Approximate values from a learned model for known or invented materials.

Cs1 F6 Na1 Sn1 (P312) was studied in ML-DFT-r2SCAN, where its estimated smallest direct gap including spin–orbit coupling (SOC) equals 6.6 eV.
Ag1 Ga1 Ni2 Se4 (Cm) was studied in ML-r2SCAN+rVV10, where its S-wave velocity V_S equals 1.8 km s⁻¹.
Within ML-r2SCAN shifted to the HSE06 gap, sodium gallium hydride (NaGaH4) (I4_1/amd) is found to have a long-wavelength refractive-index anisotropy of 0.014.
Co9 Ta1 Ti2 (P4/mmm) was studied in ML-DFT-r2SCAN, where its magnon bandwidth equals 671 meV.
Within ML-r2SCAN with spin–orbit coupling, Ag1 Cl8 K4 Na3 (R-3m) is found to have a conduction-band spin-splitting constant α of 0.000 eV Å.
Ga1 Sb1 Y2 Zr2 (I4mm) was studied in ML-DFT-r2SCAN, where its ε_2^inter(0.5 eV) equals 48.
Within ML-DFT-r2SCAN, Al1 Si2 Y2 (P4/mbm) is found to have an rms band velocity at the Fermi level of 5.2 ×10⁵ m/s.
lanthanum tungsten nitride (LaWN3) (P2_1/m) was studied in ML-r2SCAN shifted to the HSE06 gap, where its n_∞ equals 2.7.
Ag1 Eu1 Mg1 Sb2 (Cmc2_1) was studied in ML-r2SCAN+rVV10, where its crystallographic density D_x equals 6.5 g cm⁻³.
Mg4Sn3Ru9Au8 (P-3m1) was studied in ML-DFT-r2SCAN, where its optical reflectivity R at 650 nm equals 59 %.
As1 Ba3 Sb2 (P-62m) was studied in ML-r2SCAN+rVV10 and r2SCAN, where its electron–LO-phonon coupling constant α_e equals 0.7.
Ag3 Ga4 Pd2 (P4mm) was studied in ML-DFT-r2SCAN, where its ε_2^inter(5 eV) equals 5.4.
Pd3 Zn1 (P6_3/mcm) was studied in ML-DFT-r2SCAN, where its σ_abs/V for a small spherical nanoparticle in water at λ = 700–1350 nm equals 4.7 μm²/μm³.
Within ML-DFT-r2SCAN, trigonal potassium lithium sulfate is found to have a linear pressure coefficient of E_g of 106 meV/GPa.
Au4 Bi4 Rb3 (Immm) was studied in ML-r2SCAN+rVV10, where its crystallographic density D_x equals 8.9 g cm⁻³.
Within ML-DFT-r2SCAN, Co3 Hf2 Te1 (P4mm) is found to have a Fermi-level density of states of 0.43 per eV per atom.